Rough figures, taken from calculations and perturbed at random.

The approximate HSE value of the transition level above valence band (+3/+2) for Ga on In's site next to N on O's site in bixbyite In2O3 (Ia-3) is about 0.81 eV.
Approximate HSE06 + SOC predicts the electron barrier from the first layer into the second for the junction between ZnTe0.1875S0.8125 and Hg0.1875Zn0.6875Cd0.125S, strained to GaAs (001) to be about -0.42 eV.
For a system consisting of the 2D heterostructure ZrSSe/MoSSe (remark: this method failed a lab check: barrier for holes), the approximate r2SCAN+rVV10 with HSE06 band edges hole barrier from the lower sheet into the upper is 1.04 eV.
We consider a Ga-for-Zr substitution adjacent to a Ti-for-Zr substitution in monoclinic zirconium oxide (remark: the host may rearrange around Ga_Zr–Ti_Zr(+1)), for which the approximate PBE0 transition level above valence band (+1/0) is 1.3 eV.
For the binding energy (positive if they attract) (between neutral defects) for interstitial F adjacent to interstitial H in baddeleyite-type hafnium dioxide (remark: F_i–H_i can rearrange into a lower defect; the host may rearrange around F_i(0); F_i can rearrange into a lower defect), the approximate HSE value is 5.1 eV.
For the metastable transition level above valence band (-3/-4) for a vacancy of La next to interstitial H in hexagonal La2O3 (P-3m1), the approximate HSE value is 2.3 eV.
Approximate r²SCAN | an O-for-P substitution adjacent to a Zn-for-Ga substitution in gallium(III) phosphide | binding energy (positive if they attract) (O_P(-1) + Zn_Ga(-1) → O_P–Zn_Ga(-2)) | about -0.23 eV
In approximate r2SCAN+rVV10, the work of separation associated with Bi (0001) on a calcium hexaboride-structured LaB6 (111) substrate is about 0.04 J/m².
The approximate LDA (VASP, on a learned potential's structure, mesh ang: 32) segregation energy per defect for a Σ11(113) iridium grain boundary with oxygen segregated to interstices 1 and 2 is about -2.03 eV.
Note on the Sn (100)/single-layer MoSSe (S side down) contact: unrelaxed work of separation with approximate r2SCAN+rVV10 is 0.2 J/m².
The approximate r²SCAN result for the solute-vacancy binding energy (positive if they attract) of Zn migration by the vacancy mechanism in Ru (P63/mmc, hcp, on Ru's site, paired with a vacancy of Ru) is about 0.3 eV.
Based on approximate r²SCAN, the energy relative to the main interface site (in place of Al, in the second atomic layer of AlN) for the Be-for-Al or Be-for-Ga substitution at the heterointerface of AlN on (0001)-oriented GaN (impurity sheet density 2.85×10¹⁴ cm⁻²) is estimated at about 0.25 eV.
Next is Ba solute in Ru at 850 K, where approximate r²SCAN puts the segregation energy at the deepest site at about -2.8 eV.
Method: approximate r²SCAN; property: transition level above valence band (-2/-3); structure: Si on Al's site next to Ti on Al's site in alpha-Al2O3 (R-3c); value: about 7.1 eV.
Turning to a vacant La site adjacent to interstitial H in hexagonal lanthanum(III) oxide (P-3m1, No. 164), the approximate HSE transition level above valence band (-2/-4) amounts to about 3.6 eV.
Entry for an Ag-for-Zn substitution adjacent to interstitial H in zinc(II) oxide: approximate HSE binding energy (positive if they attract) (Ag_Zn(0) + H_i(+1) → Ag_Zn–H_i(+1)) = about 1.04 eV.
Next is Si-site Ga at the junction of amorphous Ti0.50Si0.50 with Si (sample no. 9, layer 2, site no. 4, local environment: 2 Ti, 4 Si), where approximate r2SCAN (VASP, relaxed) puts the shift of the electron barrier at 0.20 eV.
With exchange and correlation described by approximate HSE, the metastable transition level below conduction band (+2/+1) for a vacant N site adjacent to interstitial H in beta-trisilicon tetranitride is 3.56 eV.
